Surrogate-model predictions

| crystal | space group | case | method | result |
|---|---|---|---|---|
| polar orthorhombic HfO2 | - | Br on O's site next to C on Hf's site | ML-HSE06 | defect-pair binding energy for Br_O(+1) + C_Hf(-4) → Br_O–C_Hf(-3) 2.84 eV |
| BN | F-43m | Mg_B-Se_N pair | ML-HSE06 | energy lowering upon pairing, Mg_B(+1) + Se_N(+1) → Mg_B–Se_N(+2) 0.84 eV |
| wurtzite ZnO | P63mc | nearest-neighbour pair of the O vacancy and substitutional Re on the Zn site | surrogate HSE06 | binding energy in the neutral charge state 0.19 eV |
| zinc-blende SiGe | - | nearest-neighbor pair of substitutional P on the Si sublattice and substitutional B on the Ge sublattice, an ordered alloy | ML-predicted HSE06 | pair binding energy at total charge 0 0.23 eV |
| C | Fd-3m | O substituting for C directly beside one Fe atom in an interstitial position | ML-HSE06 | complex binding energy, O_C(0) + Fe_i(+1) → O_C–Fe_i(+1) 2.99 eV |
| rock-salt MgO | - | nearest-neighbour pair of a single Zr atom replacing Mg and the Cl-on-O substitution | estimated HSE06 | fixed-charge binding energy (q = +1) 0.35 eV |
| α-quartz SiO2 | - | B on Si's site next to Cd on Si's site | ML-predicted HSE06 | neutral binding energy 1.72 eV |
| 4H-SiC | - | nearest-neighbor pair of a Zn_C substitution and an Al_C substitution | ML-predicted HSE06 | binding energy evaluated at mid-gap 0.79 eV |
| cuprite Cu2O | - | La on Cu's site next to interstitial Fe | estimated HSE06 | binding energy (positive if they attract) (between neutral defects) 0.3 eV |
| zinc-blende ZnTe | - | Cl at a site normally held by Te as a nearest neighbour of Be occupying one Zn site | ML-estimated HSE06 | fixed-charge binding energy (q = +1) 0.15 eV |
| β-Si3N4 | - | Na on Si's site next to Zr on Si's site | estimated HSE06 | pair binding energy (Na_Si(-2) + Zr_Si(0) → Na_Si–Zr_Si(-2)) 0.42 eV |
| wurtzite GaN | P63mc | beryllium interstitial paired with a nickel interstitial | ML-predicted HSE06 | binding energy (positive if they attract) (between neutral defects) 0.67 eV |
| orthorhombic Si2N2O | - | W atom occupying a Si site beside a B atom occupying a Si site | surrogate HSE06 | fixed-charge binding energy for B_Si(-1) + W_Si(-1) → B_Si–W_Si(-2) -0.28 eV |
| anatase TiO2 | - | nearest-neighbor pair of a nitrogen atom occupying an oxygen site and carbon replacing a titanium atom | ML-predicted HSE06 | binding energy (positive if they attract) (C_Ti(0) + N_O(-1) → C_Ti–N_O(-1)) 0.8 eV |
| quartz-type GeO2 | - | complex of a nitrogen atom occupying an oxygen site and titanium substituting for germanium | ML-HSE06 | binding energy, neutral complex from neutral partners -0.24 eV |
| bixbyite In2O3 | Ia-3 | C on In's site next to interstitial vanadium (V, which isn't a vacancy) | ML-estimated HSE06 | E_bind (energy released on pairing) for neutral pair from neutral constituents 1.93 eV |